Neural-network predictions for real and hypothetical materials (not first-principles results):

Task: estimate the ML-r²SCAN result for the (011) surface plane of Hg$_{2}$Mg$_{2}$Li$_{2}$Tl$_{3}$NaS$_{10}$ [C222].
Answer: surface energy 0.4 J/m2

Task: estimate the ML-r²SCAN result for the (130) surface of Ti5AlNi4 [P4/m].
Answer: surface energy 2.1 J/m2

Task: estimate the ML-r²SCAN result for the (110) surface of Nb2Ta6MoSr3 [Cccm].
Answer: surface energy 0.9 J/m2

Task: estimate the ML-r²SCAN result for the (100) surface of ZnAl2SiP4 [I-42m].
Answer: surface energy 1.2 J/m2

Q: What does ML-r²SCAN give for the (10-10) surface of Fe10Os3Si11 [P3]?
A: The surface energy is 2.0 J/m2.

Task: estimate the ML-r²SCAN result for the (10$\bar{2}$) surface plane of GaCo$_{2}$Sb [P2$_{1}$].
Answer: surface energy 1.0 J/m2

Task: estimate the ML-r²SCAN result for the (10$\bar{1}$0) surface plane of Rh$_{6}$YAs$_{4}$ [P$\bar{6}$].
Answer: surface energy 1.4 J/m2

Task: estimate the ML-r²SCAN result for the (111) surface plane of IrSc$_{2}$Ge$_{6}$ [Cmce].
Answer: surface energy 1.2 J/m2